Machine-learning estimates, not calculations

Crystal & Functional & Work of separation [J/m²] \\
\hline
monoclinic magnesium tungstate (010)/cubic boron arsenide (100) & surrogate r²SCAN+rVV10 & 0.98 \\
face-centered cubic gold(111)/cubic iridium(111) & surrogate r²SCAN+rVV10 & 3.05 \\
L12-ordered CuAu3(110)/tetragonal yttrium disilicide (103) & surrogate r²SCAN+rVV10 & 2.33 \\
F-43m TaRuSb(100) on Fm-3m NaI(110) & surrogate r²SCAN+rVV10 & 0.65 \\